Learned estimates of DFT results (not simulated directly):

formula	symmetry	case	method	remark	result
PdTi5Si12O36	I-4, #82	Pd-on-Si antisite	ML-r2SCAN with HSE06 band edges	further charges may be stable	transition level above valence band (0/-1) 2.22 eV
LiYF4(112) (scheelite type)–Ba(110) interface	-	-	ML-r2SCAN+rVV10 with HSE06 band edges	-	electron barrier 1.99 eV
Ca3BN3	P4/mmm, #123	-	ML-r2SCAN+rVV10, averaged at 300 K	-	mean hole mass 0.83 mₑ
Li4Y3BiS8	R-3m, #166	-	ML-r2SCAN	-	formation energy -1.80 eV/atom
amorphous silicon yttrium aluminum titanium oxynitride (Si0.41Y0.37Al0.16Ti0.06O0.941N0.529)	-	-	ML-r2SCAN	a learned potential made the glass	formation energy -2.59 eV/atom
V2Zn	P-3m1	(10-10) surface	ML-r2SCAN	-	work function 4.00 eV
Ho2TiRh6O12	C2	-	ML-r2SCAN	without LO-TO splitting	highest zone-center phonon frequency 663 cm-1
NaAl3(011) surface	Cmcm, #63	-	an ML model of the study of adsorption in HSE06+D4 (starting from r2SCAN's structures)	-	adsorption energy of CO by HSE06+D4 -0.75 eV
amorphous SiO2/HfO2 stack with an oxide layer whose cations are 50% holmium and 50% niobium	-	-	ML-r2SCAN	a learned potential made the glass; this method failed a lab check; the HfO2 is largely crystalline	threshold shift -0.149 V
Cs3PaO4	Cmmm, #65	-	ML-HSE06	-	estimated band gap 3.58 eV
ZrSi2(111) (C49 type)–Ga(010) interface	-	-	ML-r2SCAN+rVV10	this method failed a lab check	work of separation 1.80 J/m²
Tl9GaTi3O12	Pm, #6	-	ML-r2SCAN	-	formation energy -1.79 eV/atom